crystal; symmetry; method; result
Mg2AgSn; P21/m; ML-r²SCAN; Pugh's ratio B/G 2.72
Zn2Ga4SnHg2Te13; Cm; ML-r2SCAN+rVV10; vibrational Helmholtz free energy at 100 K 10.6 meV per atom